Calculated results with some random noise added

formula & space group & system & functional & E(+1/-1) − E_VBM [eV] \\
\hline
HfO2 & Pca21 & N on the O site paired with Si substituting for Hf & approximate HSE06 & 2 \\